Estimates from a network trained on simulations for real and hypothetical materials (not calculations).

ML-r2SCAN+rVV10 with HSE06 band edges run on single-layer GaSe/Ni(111) interface (remark: this method failed a lab check) finished: Schottky barrier Φn = 0.86 eV
ML-r2SCAN+rVV10 run on InGa3Te4 [P21/c, no. 14], (101) slab finished: valence band maximum below the vacuum level = 5.21 eV
ML-r2SCAN+rVV10 run on ZrPo2I5 [C2/m, no. 12], (100) slab finished: valence band maximum below the vacuum level = 5.81 eV
ML-HSE run on RuSi26C27 [F-43m, no. 216] finished: electronic dielectric constant = 6.73
ML-r²SCAN run on Ni10Bi2SbAs [I4/mmm, no. 139] finished: plasma energy = 3.77 eV
ML-r2SCAN+rVV10 run on hexagonal ZnO(10-10) deposited on monoclinic TiS3(001) (remark: this method failed a lab check) finished: W_sep = 0.46 J m⁻²
ML-r²SCAN run on Al2Ni21B6 [Fm-3m, no. 225] finished: predicted band gap = 0.00 eV
ML-r²SCAN run on LaZr3Ir2I4 [P-3m1, no. 164] finished: electron-phonon resistivity at 300 K = 118 μΩ cm
ML-r2SCAN with HSE06 band edges run on CuIn2PS2 [I-4m2, no. 119], Mg_{Cu} (remark: further charges may be stable) finished: E(+/0) - E_VBM = 0.93 eV
ML-r²SCAN run on NaSc2ZrO2N2 [R-3m, no. 166], (20-25) slab finished: E_surf = 1.35 J m⁻²
ML-HSE06 + SOC run on Ge/Zn0.8125Mg0.1875Se heterojunction, strained to Ge (001) (remark: this method failed a lab check) finished: valence band offset ΔEv (positive if lower in Zn0.8125Mg0.1875Se) = 1.63 eV
ML-r²SCAN run on Co6In [P4/nmm, no. 129] finished: predicted band gap = 0.00 eV